The numbers that follow are not calculations or measurements: all are machine-learned estimates of what the specified method would give. Some random noise has been added.

The estimated r2SCAN+rVV10 value of the work of separation for the TiN(001)/Ti-terminated 312 MAX-structured Ti3AlC2(0001) interface after the addition of a sheet density of 8.2e14 S atoms per cm² (remark: this method has passed no lab check, and failed one on pairs that react) is 1.2 J/m².
With the estimated HSE06 functional, the pairing energy (neutral pair from neutral constituents, positive = bound) for a vacancy of N next to Ga on B's site in h-BN (P63/mmc) works out to 3.6 eV.
Estimated r2SCAN puts the relaxed work of separation (impurity left on the energetically preferred surface) for Pd(111) on HfO2(110) (polar orthorhombic hafnia type) with 0.45 ML of P trapped beneath the film (remark: not checked against measurements) at 0.6 J/m².
For a dopant-vacancy complex of composition Al3MgV in diamond cubic Si, estimated HSE06 gives the total complex binding energy (summed formation energies of the neutral constituents minus that of the neutral cluster) as about 5.6 eV.
At the estimated HSE06 level, the complex binding energy (sum of the two neutral formation energies minus that of the neutral pair) for a complex of an extra Sc atom on the monolayer and Be at a site normally held by Te at nearest-neighbour separation in monolayer MoTe2 is 1.7 eV.
This section concerns the nearest-neighbour configuration of N substituting for Se and Bi at a site normally held by W in monolayer WSe2, whose complex binding energy (sum of the two neutral formation energies minus that of the neutral pair) in estimated HSE06 is 1.39 eV.
In the case of an interstitial Fe atom at the interface that Si(001) forms with amorphous Ga0.9Al0.1O1.5 (remark: an idealized interface; a learned potential made the glass), the segregation energy (best interface site versus semiconductor bulk, negative values favour pile-up) from estimated r2SCAN is 0.4 eV.
The predicted interface segregation energy for the Sn_Ge substitutional defect at the buried interface of HfSi2-covered Ge(110) (remark: an idealized interface), using estimated r2SCAN, is about -0.80 eV.
The interface segregation energy (lowest-energy interface site minus semiconductor bulk site) obtained with estimated r2SCAN for interstitial Au at the buried interface of amorphous Ga0.7La0.3O1.5-covered Si(001) (remark: an idealized interface; a learned potential made the glass) is -1.2 eV.
